# Values estimated by a neural network

We ran ML-r²SCAN+rVV10 on Cd2GeSnAs4 (I-4) (remark: without LO-TO splitting) and found that its ω_max(Γ) is 261 cm^-1.

We ran an ML model of the study of a defect (r²SCAN+rVV10, against HSE06's band edges) on an In substitutional on Cl (In_Cl) in Cl3CsHg (P32) (remark: further charges may be stable) and found that its defect formation energy at mid-gap under the most favorable growth conditions is 1.40 eV.

We ran ML-r²SCAN with HSE06 band edges on W on Sb's site in SbO(VO4) (P212121) (remark: further charges may be stable) and found that its transition level ε(+/0) measured from the VBM is 3.06 eV.

When the (11-20) facet of AsSbTe3 (P31c) is calculated with ML-r²SCAN+rVV10, the ionization energy is 4.94 eV.